Machine-learning estimates, not calculations

Ca(111)/WSi2(110) (molybdenum disilicide type) stack
functional: ML-r2SCAN+rVV10
remark: this method has passed no lab check, and failed one on pairs that react
reversible work per unit area to separate the interface into two free surfaces: 2.17 J/m^2

I4/mcm Ta5Si3(110) on P21/m HfS3(001)
functional: ML-r2SCAN+rVV10
remark: this method failed a lab check: work of separation
work per unit area to separate the interface into two free surfaces: 3.11 J/m^2

Hf3Al3C5(0001) grown on CaS(100)
functional: ML-r2SCAN+rVV10
remark: this method failed a lab check: work of separation
work per unit area to separate the interface into two free surfaces: 0.88 J/m^2

RuO2(110) grown on YH2(111)
functional: ML-r2SCAN+rVV10
work per unit area to separate the interface into two free surfaces: 4.27 J/m^2

PtIn2(111) grown on Co2MnGa(110)
functional: ML-r2SCAN+rVV10
work per unit area to separate the interface into two free surfaces: 2.29 J/m^2

YSi(001) grown on Zn(0001)
functional: ML-r2SCAN+rVV10
work per unit area to separate the interface into two free surfaces: 1.69 J/m^2

GdScO3(110) grown on cubic ZnS(110)
functional: ML-r2SCAN+rVV10
work per unit area to separate the interface into two free surfaces: 0.74 J/m^2

Bi2TeO6(010) grown on Ba4Sb2O(001)
functional: ML-r2SCAN+rVV10
work per unit area to separate the interface into two free surfaces: 1.3 J/m^2